Estimates, from a fitted model

For each compound: ML-estimated bulk modulus [gigapascals]; ML-estimated modulus of rigidity [GPa]; ML-estimated melting point [K]
Au₀.₁₉Pd₀.₈₁Te₂, 63 25.9 983
Nd2AgHC3 [P4/mbm], 80 40.6 1382
GdSb₁₂Ru₄ [Im3̄], 100 53 1384
LiYC₂N₄, 72 26.7 1347
Ta₃Si₂Co, 230 132 2379
DyO₃Pt₂, 200 65 1917
RhSc₆S₂, 90 38.2 1741
SnSe₃, 27 15.4 851
K0.8Li1.2SrC2O6, 46 24.7 1068
C₀.₉₆Ge₀.₀₄, 330 345 2103
KNi₄Sb₁₂, 73 37.3 1007
Ti₀.₅₃Mn₂.₄₇ [P6₃/mmc], 130 80 1462
NbKSe, 37 19.3 1355
NdOs4Pt12, 260 90 1985
RuAg₂O₃, 120 24.6 1201
Pd₂Zr, 150 38.3 1815